Estimates, from a fitted model

# ML-estimated lattice parameter [ångströms]; ML-estimated melting point [kelvins]; ML-estimated characteristic Debye temperature [K]
Sr3Yb4O9 (space group R3) = 6.5 2427 370
LiNiSe2 (space group I-4m2) = 3.84 1007 240
NiCrFeO4 (space group Fd-3m) = 8.3 1845 550
Nd0.99Sm0.01Ag2.2Si2 (space group I4/mmm) = 4.26 1600 330
ZnFe0.74Ga1.26O4 (space group Fd-3m) = 8.4 1693 550
LiBaN (space group P42/mmc) = 4.29 1101 240
Ba0.4Cd1.6Cu2Se2.32S1.68 (space group I-4) = 6.9 1134 220
Nb3TiSe6 (space group P6_322) = 6.24 1764 310
In3Ga5O12 (space group Ia-3d) = 8.4 1991 500
Na2Ni1.82Fe0.18TeO6 (space group P63/mcm) = 5.50 1425 430
Ta0.97Nb0.03P0.83 (space group I41md) = 6.9 2379 420
CaAlSnH (space group P3m1) = 4.37 967 330
BaGe4Rh9 (space group I4/mcm) = 7.7 1713 300
LiGa3Cu (space group I4mm) = 4.14 732 330
NaBPd3 (space group P6/mmm) = 5.18 1303 270
Nb4As6Ru7 (space group Im-3m) = 8.0 1839 340
CsTlO2 (space group R-3m) = 3.63 1236 210
PrRu2As2 (space group P4/nmm) = 4.16 1797 300
ErPtS (space group P-62m) = 5.77 1857 230
NaIF6 (space group R-3) = 7.4 496 210
MnAsNi (space group P-62m) = 5.80 1193 300
TbCaAsS (space group P4/nmm) = 4.20 2254 330
Sr2MnSe3Br (space group P4/nmm) = 7.3 1348 200
YIrSe (space group P2_13) = 6.24 1963 240